Estimates, from a fitted model

ML-estimated bandgap [electron volts]
Ir₀.₆₄₃₂C₀.₀₂₆₈Se₂ is 0.79
GeNa₂S₅Se₃Sr₅ is 2.82
Ho₀.₂₅Eu₀.₇₅FeO₃ is 1.94
I₃MoNd₃O₆ is 2.33
Ce6ClN3S4 is 1.70
Ca₂Cl₂O₃Sn is 4.18
CuS₃Sn₅ is 0.66
H₃I₃LaN is 3.54